Rough figures, taken from calculations and perturbed at random

The O vacancy neighboring a substitutional Sr impurity at the Hf site in ordered Hf0.5Zr0.5O2 in Pc (an ordered alloy) was studied in approximate HSE, where its charge-state transition level (−/2−) referenced to the VBM equals 4.9 eV. Within approximate HSE, Al on Zr's site next to Hf on Zr's site in monoclinic ZrO2 in P21/c (remark: the host may rearrange around Al_Zr–Hf_Zr(+1)) is found to have a charge-state transition level (+/0) referenced to the VBM of 0.09 eV.